# Surrogate-model predictions for possibly hypothetical materials (not simulated directly)

When WGe2 on ZnSe(110) is calculated with ML-r2SCAN with HSE06 band edges (remark: this method failed a lab check), the barrier height Φ$_{Bn}$ is 1.03 eV.
We ran ML-r2SCANh on the radium niobium oxide Ra$_2$Nb$_2$O$_7$ (Cmcm, #63) and found that its electronic contribution to the dielectric constant is 4.35.
When Mg$_4$Co$_7$AgMoO$_4$ (C2, #5) is calculated with ML-r2SCAN+U, the estimated bandgap is 0.00 eV.
We ran ML-DD-RSH-CAM with spin-orbit coupling on RbAgSe4 (P212121) and found that its estimated bandgap is 2.38 eV.
We ran ML-r2SCAN+rVV10 with HSE06 band edges on an orthorhombic SrY$_2$O$_4$(100)/tetragonal SnO$_2$(101) heterostructure and found that its valence band discontinuity ΔE$_v$ (positive if higher in SrY$_2$O$_4$) is 1.40 eV.
When SrFe$_3$CuPdO$_9$ (P$\bar{1}$, #2) is calculated with ML-r2SCAN+U, the ΔE$_f$ is -1.51 eV/atom.
We ran ML-DFT (r2SCAN) on PtCo$_2$Si$_2$Ge$_2$ (C2/m, #12) and found that its bare plasma frequency ω$_{pl}$ is 4.21 eV.
We ran ML-r2SCAN+rVV10 on Ca$_4$Sb$_2$S (Fd$\bar{3}$m, #227) (remark: without LO-TO splitting) and found that its top zone-centre optical mode is 292 1/cm.
When interstitial S in Li5ScS4 (Pmmn) is calculated with ML-hybrid DFT (HSE06) (remark: further charges may be stable), the charge-state transition level (+/0) referenced to the VBM is 0.52 eV.
We ran ML-r2SCAN+U on Co2ZrGe4O12 (P4/nbm) and found that its CBM effective mass is 0.42 mₑ.
We ran ML-r2SCAN+rVV10 on C$_{12}$H$_{10}$BrF$_3$O$_3$ (P$\bar{1}$, #2) and found that its CBM effective mass is 7.7 mₑ.
When BiOF (R3, #146) is calculated with ML-DFT (r2SCAN), the estimated bandgap is 3.80 eV.